Neural-network predictions for materials that may not exist (not first-principles results):

When Sr3RuO5 [P4/nbm] is calculated with ML-r²SCAN, the ρ_calc is 5.52 g/cm³. We ran ML-r2SCAN+rVV10 on La3Nb3Bi3S7 [Pm, no. 6] and found that its ρ_calc is 6.80 g/cm³. We ran ML-r²SCAN on ZnScCo [Imma] and found that its ρ_calc is 6.18 g/cm³. When Ru2Ge [Pmma, no. 51] is calculated with ML-r²SCAN, the ρ_calc is 11.1 g/cm³.